Approximate values: calculated results with some random noise added.

Entry for substitutional Tl on Ge or Si sites at the Si0.5Ge0.5/Si(110) interface (1.19×10¹⁴ per cm²) (remark: the alloy is an ordered stand-in): approximate HSE dopant energy at the interface relative to that in bulk Si0.5Ge0.5 = -0.03 eV.
If approximate r²SCAN is used for Tl in place of Ge or Si at the interface of Si0.75Ge0.25 on Si(110) (0.6×10¹⁴ per cm²) (remark: the alloy is an ordered stand-in), the resulting dopant energy at the interface relative to that in bulk Si0.75Ge0.25 is about 0.06 eV.
Next is the Si0.5Ge0.5/Ge(001) heterojunction with an interfacial Ge or Si atom replaced by Pb (1.55×10¹⁴ per cm²) (remark: the alloy is an ordered stand-in), where approximate r²SCAN puts the dopant energy at the interface relative to that in bulk Si0.5Ge0.5 at 0.0 eV.
System: interfacial O_i in GaP/Si(001) (1.69×10¹⁴ per cm²); functional: approximate HSE; energy of segregation from the silicon interior to the interface: -0.2 eV.
Based on approximate r²SCAN, the dopant energy at the interface relative to that in bulk InP for interfacial Cd occupying Ga or In lattice sites in the In0.5Ga0.5As/InP(001) heterostructure (0.72×10¹⁴ per cm²) is estimated at -0.16 eV.
Next is a substitutional In impurity (Ge or Si site) at the Ge-on-Si(001) interface (1.69×10¹⁴ per cm²), where approximate r²SCAN puts the energy of segregation from the germanium interior to the interface at 0.1 eV.
For Cl in an interfacial interstitial site of the Ge-on-Si(111) heterostructure (1.95×10¹⁴ per cm²) (remark: another sort of site lies lower), the energy of segregation from the germanium interior to the interface expected from approximate r²SCAN is about 0.0 eV.
In this work, the dopant energy at the interface relative to that in bulk Si0.25Ge0.75 for substitutional Te on Ge or Si sites at the Ge/Si0.25Ge0.75(001) interface (1.59×10¹⁴ per cm²) (remark: the alloy is an ordered stand-in) at the approximate r²SCAN level is 0.0 eV.
The entry for lead occupying the germanium site at the interface of GaAs grown on (001)-oriented germanium (0.78×10¹⁴ per cm²) records the approximate r²SCAN energy of segregation from the germanium interior to the interface as -0.24 eV.
For S in place of Ge or Si at the interface of Si0.5Ge0.5 on Si(001) (0.84×10¹⁴ per cm²) (remark: the alloy is an ordered stand-in), we find the approximate r²SCAN energy of segregation from the silicon interior to the interface to be 0.09 eV.
In approximate r²SCAN, the energy of segregation from the silicon interior to the interface associated with interfacial Li_i in Si0.5Ge0.5/Si(110) (0.6×10¹⁴ per cm²) (remark: the alloy is an ordered stand-in) is about -0.09 eV.
For reference, the approximate r²SCAN dopant energy at the interface relative to that in bulk GaN for interstitial Cu at the Al0.25Ga0.75N/GaN(0001) interface (2.85×10¹⁴ per cm²) is -0.03 eV.
For the dopant energy at the interface relative to that in bulk Si0.5Ge0.5 of substitutional N on Ge or Si sites at the Si0.5Ge0.5/Si(001) interface (1.69×10¹⁴ per cm²) (remark: another sort of site lies lower; the alloy is an ordered stand-in), approximate HSE yields about -0.31 eV.
This section concerns interstitial F at the In0.5Al0.5As/InP(001) interface (1.43×10¹⁴ per cm²), whose dopant energy at the interface relative to that in bulk In0.5Al0.5As in approximate r²SCAN is about -0.02 eV.
